1. HfTiO4 (space group P-1), Co on Hf's site: ML-HSE06 (remark: further charges may be stable) transition level below conduction band (0/-1) 3.7 eV
2. AlGeO<sub>3</sub> (space group P-31m), N-on-O substitution (N<sub>O</sub>): ML-r2SCAN with HSE06 band edges (remark: further charges may be stable) transition level below conduction band (0/-1) 2.6 eV
3. thorium oxide selenide (ThOSe) (space group P4/nmm), N-on-Se substitution (N<sub>Se</sub>): ML-r2SCAN with HSE06 band edges (remark: further charges may be stable) transition level below conduction band (0/-1) 1.1 eV
4. BaAu<sub>2</sub>SnTe<sub>4</sub> (space group C222<sub>1</sub>), Au antisite on the Ba site (Au<sub>Ba</sub>): ML-DD-RSH-CAM (remark: further charges may be stable) transition level below conduction band (0/-1) 0.7 eV
5. cesium fluoroborate (CsBF<sub>4</sub>) (space group Pnma), O-on-F substitution (O<sub>F</sub>): ML-r2SCAN with HSE06 band edges (remark: further charges may be stable) transition level below conduction band (0/-1) 4.6 eV
6. Ba<sub>3</sub>In<sub>2</sub>P<sub>4</sub> (space group C2/c), K-on-Ba substitution (K<sub>Ba</sub>): ML-HSE06 (remark: further charges may be stable) transition level below conduction band (0/-1) 1.8 eV
7. elpasolite Cs<sub>2</sub>NaErCl<sub>6</sub>, Er interstitial (Er<sub>i</sub>): ML-r2SCAN+rVV10 with HSE06 band edges (remark: further charges may be stable; 4f levels left out) transition level below conduction band (0/-1) 0.7 eV
8. InSiP3 (space group Pnma), C on P's site: ML-HSE06 (remark: further charges may be stable) transition level below conduction band (0/-1) 0.5 eV